{"formula": "amorphous Ba55Ti37Si8 oxide", "xc": "ML-r2SCAN+rVV10", "remark": "a learned potential made the glass", "ρ [g/cm3]": 4.69}
{"formula": "melt-quenched amorphous IGTO (In:Ga:Sn = 77:12:11)", "xc": "ML-r2SCAN+rVV10", "remark": "a learned potential made the glass", "ρ [g/cm3]": 6.70}
{"formula": "melt-quenched amorphous Hf-Al-Ta-O (cation ratio Hf:Al:Ta = 61:31:8)", "xc": "ML-r2SCAN+rVV10", "remark": "a learned potential made the glass", "ρ [g/cm3]": 7.88}
{"formula": "melt-quenched amorphous IGZO (In:Zn:Ga = 60:20:20)", "xc": "ML-r2SCAN+rVV10", "remark": "a learned potential made the glass", "ρ [g/cm3]": 6.38}
{"formula": "amorphous copper-iron-phosphorus (65 at.% Cu, 30 at.% Fe and 5 at.% P)", "xc": "ML-r²SCAN", "remark": "a learned potential made the glass", "ρ [g/cm3]": 8.30}
{"formula": "melt-quenched amorphous Y-Al-Si-B-O (cation ratio Y:Al:Si:B = 33:30:24:13)", "xc": "ML-r2SCAN+rVV10", "remark": "a learned potential made the glass", "ρ [g/cm3]": 3.61}
{"formula": "melt-quenched amorphous In-Zn-Sn-Ge-O (cation ratio In:Zn:Sn:Ge = 47:28:19:6)", "xc": "ML-r2SCAN+rVV10", "remark": "a learned potential made the glass", "ρ [g/cm3]": 6.43}
{"formula": "melt-quenched amorphous Al-Zr-Ta-O (cation ratio Al:Zr:Ta = 53:39:8)", "xc": "ML-r2SCAN+rVV10", "remark": "a learned potential made the glass", "ρ [g/cm3]": 4.75}
{"formula": "amorphous molybdenum-titanium-niobium (48 at.% Mo, 28 at.% Ti and 24 at.% Nb)", "xc": "ML-r²SCAN", "remark": "a learned potential made the glass", "ρ [g/cm3]": 8.03}
{"formula": "melt-quenched amorphous tin-tellurium-selenium (11 at.% Sn, 82 at.% Te and 7 at.% Se)", "xc": "ML-r2SCAN+rVV10", "remark": "a learned potential made the glass", "ρ [g/cm3]": 5.82}
{"formula": "melt-quenched amorphous In-Si-Mg-W-O (cation ratio In:Si:Mg:W = 73:13:9:5)", "xc": "ML-r2SCAN+rVV10", "remark": "a learned potential made the glass", "ρ [g/cm3]": 6.14}
{"formula": "amorphous iron-tungsten-niobium (66 at.% Fe, 26 at.% W and 8 at.% Nb)", "xc": "ML-r²SCAN", "remark": "a learned potential made the glass", "ρ [g/cm3]": 11.45}
{"formula": "melt-quenched amorphous Si24.6B7.2Zr4.3O53.6N10.2", "xc": "ML-r2SCAN+rVV10", "remark": "a learned potential made the glass", "ρ [g/cm3]": 2.62}
{"formula": "amorphous Bi68Ge32 oxide", "xc": "ML-r2SCAN+rVV10", "remark": "a learned potential made the glass", "ρ [g/cm3]": 7.43}
{"formula": "melt-quenched amorphous nickel-arsenic-selenium (3 at.% Ni, 28 at.% As and 69 at.% Se)", "xc": "ML-r2SCAN+rVV10", "remark": "a learned potential made the glass", "ρ [g/cm3]": 4.39}
{"formula": "melt-quenched amorphous Si23.1Hf15.4O30.8N30.8", "xc": "ML-r2SCAN+rVV10", "remark": "a learned potential made the glass", "ρ [g/cm3]": 5.79}